Surrogate-model predictions

HfO₂ (hafnium oxide) [Pca2₁, #29], Li(Hf)-Te(O); ML-HSE06; E_bind for (Li(Hf)-Te(O))⁻¹ formed from Li(Hf)⁻³ + Te(O)⁺² (> 0 is attractive): 3.21 eV
4H-SiC [P6₃mc, #186], Cl(C)-F(C); surrogate HSE06; E_bind for (Cl(C)-F(C))⁻¹ formed from Cl(C)⁻¹ + F(C)⁰ (> 0 is attractive): 1.81 eV
monoclinic ZrO2 [P21/c], Sr on Zr's site next to interstitial Mn; surrogate HSE06; E_bind for (Sr(Zr)-Mnᵢ)⁺¹ formed from Sr(Zr)⁻² + Mnᵢ⁺³ (> 0 is attractive): 1.73 eV
monoclinic Ga₂O₃, As(O)-Liᵢ; surrogate HSE06; E_bind for neutral defects (> 0 is attractive): 2.16 eV